Throughout this document, values are a machine-learned model's estimates of what the named functional would produce, not calculations or measurements. Some random noise has been added.

Method: surrogate HSE06; property: binding energy (neutral pair relative to its separate neutral parts, positive if bound); structure: a pair of adjacent defects in SiGe, ordered as zinc blende (the real alloy is random) comprising the vanadium interstitial and a single F interstitial; value: 1.49 eV.
The surrogate HSE06 number for the pair stabilization energy (energy saved by combining two neutral defects into a neutral complex) of an interstitial Cl atom with W at a site normally held by Ga as its nearest neighbour in GaSb is 1.3 eV.
Evaluating the binding energy (cost of moving the two defects far apart, all species neutral) for Zr at an interstitial site immediately neighbouring H substituting for N in wurtzite AlN with surrogate HSE06 gives 2.46 eV.
We consider a complex of Se occupying one C site and the Na_i defect at nearest-neighbour separation in 3C-SiC (remark: all defects neutral), for which the surrogate HSE06 defect-pair binding energy is 0.5 eV.
In surrogate r2SCAN, the interfacial segregation energy associated with Mo at an interstitial site placed at the Yb-on-Si(001) interface (remark: an idealized interface) is about -1.2 eV.
Surrogate HSE06 | one C atom in an interstitial position attached to a single P4V defect in Si | attachment energy (one extra neutral interstitial joining a neutral cluster, positive if bound) | 0.5 eV
For S substituting for Se adjacent to a single B adatom in monolayer MoSe2, surrogate HSE06 gives the pair binding energy (neutral charge states, negative if unbound) as 0.6 eV.
The predicted neutral binding energy (referenced to the two isolated neutral defects, positive if pairing is favoured) for a pair of adjacent defects in Si (Fd-3m) comprising an interstitial Al atom and one Zn atom in an interstitial position, using surrogate HSE06, is 1.41 eV.
We report the surrogate r2SCAN interfacial dopant segregation energy for the TiSi/SiGe(110) heterointerface hosting Cr at an interstitial site (remark: an idealized interface) as -2.2 eV.
Evaluating the minimum segregation energy (interface minus semiconductor interior, at the most favourable site) for the amorphous Sc0.6La0.4O1.5/Si(001) interface with interstitial vanadium (remark: an idealized interface; a learned potential made the glass) with surrogate r2SCAN gives -2.4 eV.
Next is the Sr_Ge substitutional defect in the first coordination shell of the Au_Si substitutional defect in SiGe, ordered as zinc blende (the real alloy is random) (remark: all defects neutral), where surrogate HSE06 puts the pairwise binding energy at about 1.23 eV.
Using surrogate r2SCAN, we find that the segregation energy (final minus initial energy as the dopant leaves the semiconductor interior for the best interface site) for one Sc atom in an interstitial position at the junction of Cr and SiGe(110) (remark: an idealized interface) is -2.4 eV.
Going by surrogate HSE06, the pair dissociation energy (energy needed to split the neutral pair into isolated neutral defects) for Bi on the O sublattice adjacent to interstitial Fe in ZrO2 (P21/c) should be 2.5 eV.
What does surrogate HSE06 give for the neutral-pair binding energy of a single Sb atom replacing O and the F-on-O substitution in adjacent positions in the litharge-type SnO lattice? 0.87 eV.
The table lists the surrogate HSE06 neutral-state binding energy for the nearest-neighbour configuration of the O interstitial and the As_N substitutional defect in bulk hexagonal BN as 0.9 eV.
In this work, the pair binding strength (energy by which the neutral pair lies below its separate neutral constituents) for an extra Al atom between lattice sites and H at an interstitial site in adjacent positions in the quartz-type GeO2 lattice at the surrogate HSE06 level is 1.77 eV.
